However they are worded, all statements below give machine-learned estimates of the named method's results, not calculations or measurements. Some random noise has been added.

In the case of diamond cubic Si (Fd$\bar{3}$m, #227) containing an interstitial C atom attached to a complex of one vacancy and two Bi on adjoining lattice sites, the trapping energy (energy released when the neutral cluster binds one more neutral interstitial) from surrogate HSE is 3.67 eV.
Estimated binding energy (positive if they attract) (between neutral defects) for a substitutional Sn impurity paired with the C interstitial in diamond-cubic germanium (Fd-3m) (surrogate HSE): 0.39 eV.
Within the surrogate HSE approximation, the E_b for neutral defects (energy cost of separating the pair) for an Ag–Ag defect pair (Ag_Ge–Ag_Si) in zinc-blende SiGe (compositionally ordered alloy) takes the value about 0.9 eV.
The predicted association energy (energy cost of separating the pair) for neutral defects for a defect pair of the Cu interstitial and the N interstitial (Cu(i)–N(i)) in elemental silicon-I, using surrogate HSE, is about 1.8 eV.
For one Cu atom in an interstitial position trapped by a monovacancy with one Be substituted in its first shell in diamond cubic silicon (#227), we find the surrogate HSE trap binding energy (last interstitial only, all species neutral, positive if trapped) to be about 3.5 eV.
Our surrogate HSE estimate of the cluster binding energy (isolated neutral vacancy and dopants minus the neutral cluster) for the P3SeV complex in diamond-cubic Ge is about 6.8 eV.
Turning to the chlorine–manganese complex (Cl_Ge–Mn_i) in diamond-cubic germanium, the surrogate HSE association energy (neutral defects, energy released on pairing) amounts to 1.90 eV.
The surrogate HSE E_bind (neutral defects, isolated defects minus complex) for a selenium dopant on a silicon site neighboring an interstitial vanadium atom in zinc-blende Si₀.₅Ge₀.₅ (ordered alloy) is about 0.5 eV.
Estimated overall binding energy for a vacancy whose nearest neighbours include one S and two Sn in diamond-cubic Ge (Fd-3m) (remark: all defects neutral) (surrogate HSE): 3.0 eV.
